Estimated by a model fitted to DFT

| Formula | Space group | System | Method | Remark | 0/-1 thermodynamic level below the CBM [eV] |
|---|---|---|---|---|---|
| HfO2 | Pca21 | Y_Hf substitution next to a Mn_i interstitial | estimated HSE06 | shallow levels aren't counted | 2.22 |